{"compound": "Bi2InNiO6", "space_group": "Pc, #7", "system": "one indium and one nickel atom with their lattice sites swapped, charge: 0", "method": "ML-r2SCAN+U", "energy to exchange two nearby atoms [eV]": 0.1}
{"compound": "Ir6Mg5Sn", "space_group": "Cmmm, #65", "system": "one tin and one iridium atom with their lattice sites swapped, charge: 0", "method": "ML-DFT (r2SCAN)", "energy to exchange two nearby atoms [eV]": 1.6}